Approximate values from a learned model for possibly hypothetical materials

Calculations on BiC2SnZr4 (No. 187) with ML-DFT-r2SCAN yield a lowest plasmon frequency of 17 eV.
With ML-DFT-r2SCAN, we obtain for Al2Ir2La2NiYZn (No. 7) a lowest plasmon frequency of 14 eV.
With ML-DFT-r2SCAN, we obtain for HfIrPdZn (No. 216) a lowest plasmon frequency of 14 eV.
Calculations on Ag4La5Zn (No. 123) with ML-DFT-r2SCAN yield a lowest plasmon frequency of 11 eV.